Surrogate-model predictions

Crystal	Symmetry	System	Functional	Result
SiC	P63mc	W migration by the interstitial mechanism, 4H, charge +3	ML-estimated r2SCAN	migration barrier 2.26 eV
wurtzite GaN	-	Be_i defect paired with one Ge atom in place of a host Ga atom at nearest-neighbour distance	ML-HSE06	binding energy (positive if they attract) (between neutral defects) 0 eV